crystal; space group; method; resistivity ρ at 300 K [μΩ·cm]
LaTi₂; #139; ML-DFT-r2SCAN; 79
Ti7Ni3; P63mc; ML-PBEsol + spin-orbit coupling; 274
Co₃Fe₂NiPt₂Rh₂; #119; ML-DFT-r2SCAN; 9.0
Ho₂Ir₂Ru; #189; ML-DFT-r2SCAN; 53